Neural-network predictions for known or invented materials.

When trigonal ordered MnGa0.25Al1.75 [No. 164] is calculated with ML-r²SCAN, the lightness in the CIE L*a*b* color space is 79.3. We ran ML-r²SCAN+rVV10 on rhombohedral La8P3NSe4 [No. 166] and found that its lightness in the CIE L*a*b* color space is 50.1. We ran ML-r²SCAN on tetragonal W3In [No. 123] and found that its lightness in the CIE L*a*b* color space is 78.5. We ran ML-r²SCAN on ZrGeCuIn [F-43m] and found that its lightness in the CIE L*a*b* color space is 78.5. We ran ML-r²SCAN on Nb2Fe4Te3Os10Ru5 [I4/mmm] and found that its lightness in the CIE L*a*b* color space is 80.9. We ran ML-r²SCAN on Ca3Mg6Bi2PdAu3 [P1] and found that its lightness in the CIE L*a*b* color space is 78.1. When monoclinic Ni4Au2Sn7 [No. 12] is calculated with ML-r²SCAN, the lightness in the CIE L*a*b* color space is 81.9. When monoclinic La4Sc3Ge8Ir2Rh3 [No. 12] is calculated with ML-r²SCAN, the lightness in the CIE L*a*b* color space is 74.3. We ran ML-r²SCAN on trigonal ErAl2Ge2 [No. 164] and found that its lightness in the CIE L*a*b* color space is 72.7. We ran ML-r²SCAN on orthorhombic Ca2AuZn [No. 38] and found that its lightness in the CIE L*a*b* color space is 84.4. When tetragonal Cu2NiIn [No. 123] is calculated with ML-r²SCAN, the lightness in the CIE L*a*b* color space is 78.2. When orthorhombic Y2SiIn3 [No. 25] is calculated with ML-r²SCAN, the lightness in the CIE L*a*b* color space is 80.1. We ran ML-r²SCAN on orthorhombic LaPdGaAl2 [No. 44] and found that its lightness in the CIE L*a*b* color space is 79.3. When tetragonal ZrNbAl6 [No. 123] is calculated with ML-r²SCAN, the lightness in the CIE L*a*b* color space is 77.3. When tetragonal MgY2Pt [No. 99] is calculated with ML-r²SCAN, the lightness in the CIE L*a*b* color space is 79.5. We ran ML-r²SCAN on monoclinic YTi9Zn13Ga6Pt [No. 6] and found that its lightness in the CIE L*a*b* color space is 77.6.